Estimated by a model fitted to DFT

Calculations on the In_Al-V_N complex in wurtzite AlN with ML-predicted HSE06 (remark: shallow levels aren't counted) yield a 0/-1 charge-state transition energy above the VBM of 4.42 eV. With ML-HSE06, we obtain for substitutional Ga on the O site adjacent to a single Cl atom replacing O in monoclinic ZrO2 (P21/c) (remark: shallow levels aren't counted) a +6/+4 ionization level above the VBM of 2.02 eV. With estimated HSE06, we obtain for one O atom in an interstitial position in the first coordination shell of substitutional Sn on the C site in C (Fd-3m) (remark: shallow levels aren't counted) a 0/-2 level, VBM-referenced of 3.8 eV. Calculations on N on the O sublattice and the Cd-on-Al substitution on neighbouring sites in θ-Al2O3 with estimated HSE06 (remark: shallow levels aren't counted) yield a transition level above valence band (-1/-2) of 3.58 eV. Calculations on the Br-on-Ge substitution with the Al_Ge substitutional defect as its nearest neighbour in diamond-cubic Ge (Fd-3m) with ML-estimated HSE06 (remark: shallow levels aren't counted) yield a +2/+1 level relative to the VBM of 0.34 eV. Calculations on a vacant Hf site paired with an extra Be atom between lattice sites at nearest-neighbour distance in HfO2 (Pca21) with ML-predicted HSE06 (remark: shallow levels aren't counted) yield a +2/+1 ionization level above the VBM of 1.1 eV. Calculations on the nearest-neighbour configuration of Li occupying one In site and one Na atom in an interstitial position in bixbyite In2O3 (Ia-3) with ML-HSE06 (remark: shallow levels aren't counted) yield a transition level above valence band (0/-1) of 0.77 eV.